Estimated by a model fitted to DFT

Crystal & Functional & Remark & Work of separation [J/m²] \\
\hline
IrO$_2$(110) [P4$_2$/mnm]/TaNi$_2$(001) [I4/mmm] stack & ML-predicted r2SCAN+rVV10 & - & 4 \\
SrAl$_4$O$_7$(110) [C2/c]/RbHoS$_2$(0001) [R-3m] stack & ML-predicted r2SCAN+rVV10 & - & 0.32 \\
P6222 NbGe2(10-10) on P63/mcm Zr5Al3C(10-10) & ML-predicted r2SCAN+rVV10 & - & 3.01 \\
YB$_2$(11-20) [P6/mmm]/SrTl(110) [Pm-3m] stack & ML-predicted r2SCAN+rVV10 & - & 2.06 \\
Ir$_2$P(111) [Fm-3m]/Ca$_2$SiO$_4$(100) [Pnma] stack & ML-predicted r2SCAN+rVV10 & this method failed a lab check: work of separation & 0.83 \\
SrHg(100) [Pm-3m]/Te$_2$SO$_7$(010) [Pmn2$_1$] stack & ML-predicted r2SCAN+rVV10 & this method failed a lab check: work of separation & 1.3 \\
Ti$_3$O(10-10) [P-31c]/ZrW$_2$(111) [Fd-3m] stack & ML-predicted r2SCAN+rVV10 & - & 4.92 \\
TaN(10-10) [P-6m2]/V$_3$Sb(110) [Pm-3n] stack & ML-predicted r2SCAN+rVV10 & - & 3.89 \\